Surrogate-model predictions for materials that may not exist (not simulated directly).

formula & space group & case & theory & heat of solution with respect to the pure elemental solute [eV] \\
\hline
beta-Ti & - & isolated Nb impurity & ML-r2SCAN & 0.28 \\
Sc & P63/mmc, no. 194 & isolated Ba impurity & ML-r2SCAN & 2.05 \\
W & Pm-3n, no. 223 & isolated Y impurity & ML-r2SCAN & 2.91 \\
bcc Cu & - & isolated Mg impurity & ML-r2SCAN & 0.07 \\
Ag & Fm-3m, no. 225 & isolated Hf impurity & ML-r2SCAN & 0.55 \\
Mn & P4132, no. 213 & isolated W impurity & ML-r2SCAN & 0.62 \\
body-centered cubic Nb & - & isolated Sn impurity & ML-r2SCAN & -0.80 \\
Hf & P63/mmc, no. 194 & isolated Rh impurity & ML-r2SCAN & -0.20 \\
Sb & R-3m, no. 166 & isolated P impurity & ML-r2SCAN+rVV10 & 0.44 \\
Au & Fm-3m & dilute Sb solute & ML-r2SCAN & 0.60 \\
Ir & Fm-3m, no. 225 & isolated Sn impurity & ML-r2SCAN & 0.57 \\
Te & R-3m, no. 166 & isolated Cu impurity & ML-r2SCAN+rVV10 & 0.27 \\
face-centered tetragonal In & - & isolated Zn impurity & ML-r2SCAN & 0.41 \\
Sn & Fd-3m, no. 227 & isolated Mg impurity & ML-r2SCAN & 0.35 \\
Ru & P63/mmc, no. 194 & isolated Zr impurity & ML-r2SCAN & -0.27 \\
Li & Fm-3m, no. 225 & isolated Ga impurity & ML-r2SCAN & -0.74 \\
Pt & Fm-3m, no. 225 & isolated S impurity & ML-r2SCAN & 1.76 \\